Neural-network predictions for real and hypothetical materials

[ML-r²SCAN] hexagonal Y6Al36Pt14Rh7 [P6/mmm]: total solar absorptance of an opaque surface = 44.3 %
[ML-r²SCAN+rVV10] orthorhombic LiPaMnB6S13 [Imma]: spin-orbit-corrected formation energy per atom = -0.81 eV/atom